{"compound": "Sr16La2Ir3Pd3", "space_group": "P1", "method": "ML-DFT-r2SCAN", "F_vib(298 K) [meV per atom]": -78}
{"compound": "AgAsSO₆", "space_group": "P312", "method": "ML-DFT-r2SCAN", "hole effective mass along c [m_0]": 1.56}